Surrogate-model predictions

{"compound": "Ag (001) on a Co2Si-structured Ni₂Si (210) substrate", "method": "estimated r²SCAN+rVV10", "remark": "this method has passed no lab check, and failed one on pairs that react", "W_sep [J m⁻²]": 2.39}
{"compound": "film of tetragonal Zr₃Te (110) on tetragonal YSi₂ (001)", "method": "estimated r²SCAN+rVV10", "W_sep [J m⁻²]": 3.68}
{"compound": "film of B2 YbIn (111) on orthorhombic Zr₃AlN (010)", "method": "estimated r²SCAN+rVV10", "W_sep [J m⁻²]": 2.93}
{"compound": "K(110) on LaOCl(001) (matlockite structure)", "method": "estimated r²SCAN+rVV10", "remark": "this method failed a lab check: a work of adhesion's change between two substrates", "W_sep [J m⁻²]": 0.35}
{"compound": "film of CrSi2-type NbGe₂ (101̄0) on monoclinic BaBiO₃ (010)", "method": "estimated r²SCAN+rVV10", "remark": "this method failed a lab check: work of separation", "W_sep [J m⁻²]": 2.81}
{"compound": "film of cubic PmPo (100) on cubic ScPdSb (110)", "method": "estimated r²SCAN+rVV10", "remark": "this method failed a lab check: work of separation", "W_sep [J m⁻²]": 1.33}
{"compound": "C2/m Ta2Te3(20-1) on F-43m CdS(110)", "method": "estimated r²SCAN+rVV10", "remark": "this method failed a lab check: work of separation", "W_sep [J m⁻²]": 0.26}
{"compound": "film of NaCl-type InTe (110) on monoclinic HgCdO₂ (100)", "method": "estimated r²SCAN+rVV10", "remark": "this method failed a lab check: work of separation", "W_sep [J m⁻²]": 0.99}